Approximate values from a learned model for possibly hypothetical materials

Within ML-r²SCAN+rVV10, CuAu (101) deposited on MgTiO3 (0001) (ilmenite structure) (remark: this method failed a lab check) is found to have a separation work of 0.80 J/m^2.
Within ML-r²SCAN+rVV10, Rh(001) on Mo2N(001) (anti-anatase structure) (remark: this method failed a lab check) is found to have a separation work of 4.41 J/m^2.